Estimates, from a fitted model

# ML-estimated total thermal conductivity [W m⁻¹ K⁻¹]
Na2Mg3In2Se7: 1.32
B2Si2O7 [C2/m]: 10.5
ZnSiP0.35N1.65 [I-42d]: 14.7
K5PrY2Lu2F20: 2.30
Sb0.95O0.05As: 2.51
In1.9Ga0.1Se3: 1.11
NaGaS2: 3.50
Ta3CoSe6: 2.21
CeZnSb: 2.04
Cd0.92Be0.08Te: 2.15
Rb3InP2: 1.09
S4Mo3I: 3.44
Nd0.02Yb0.98VO4 [I41/amd]: 4.33
NaMn0.4Sn1.6O4: 3.61
ZrO5: 3.43
Cs3Bi2I6Br3: 0.201
PrO0.29F0.71BiSTe: 0.81
silver metagermanate (Ag2GeO3): 1.15
KYTe2: 2.20
Nd0.4P1.6O3: 2.91
Si2Hg4GeS9: 0.65
AlSbH6: 3.58
Cs3Nd2Y3Pb2O13: 1.37